# ML estimates

Formula	Symmetry	Method	Maximum local moment m_max [μB]
Co3Fe2Si3O12	Ia-3d	ML-r2SCAN+U	4.1